Approximate values: calculated results with some random noise added.

The approximate r2SCAN+rVV10 with HSE06 band edges number for the conduction-band edge of PtSeTe above that of Mo0.5W0.5Se2 of a bilayer with PtSeTe on top of MoxW1−xSe2 (x = 0.5) is -0.17 eV.
For the Cd(In)–Cd(In) center in zinc-blende indium monophosphide, we find the approximate DFT (r2SCAN) transition level ε(2-/1-) measured from the VBM to be -0.11 eV.
Modelling C on O's site next to a vacancy of O in HfZrO4 (Pc, an ordered alloy) with approximate DFT (r2SCAN), one finds that the metastable transition level ε(4+/5+) measured from the VBM is 1.84 eV.
With exchange and correlation described by approximate r2SCAN+rVV10, the work per unit area to rigidly separate the interface for ML PtTe2 contacted by NiTe2 is about 0.2 J/m².
Density functional theory with approximate hybrid DFT (HSE06) puts the metastable donor ionization energy (0/1+) for the H(i)–V(F) center in cubic calcium difluoride (remark: the atom fills the vacancy) at 6.4 eV.
The approximate DFT (r2SCAN) data give the max. ETS over solute jumps for Hf migration by the vacancy mechanism in GaSb (F-43m, zinc-blende, on Ga's site, paired with a vacancy of Ga, charge -2) (remark: At the lowest form or the saddle a carrier is only weakly bound, and spreads over much of the supercell) as 1.21 eV.
Our approximate hybrid DFT (HSE06) estimate of the transition level ε(0/1+) measured from the VBM for the Y(Hf)–N(O) center in monoclinic ordered Hf0.5Zr0.5O2 (No. 7, ordered alloy) (remark: N_O–Y_Hf(+1) is lower with its parts further apart) is 1.76 eV.
The E_mig for 3D diffusion that approximate DFT (r2SCAN) assigns to Be(i) migration in rhombohedral lanthanum aluminium oxide (doubly positive) is about 0.9 eV.
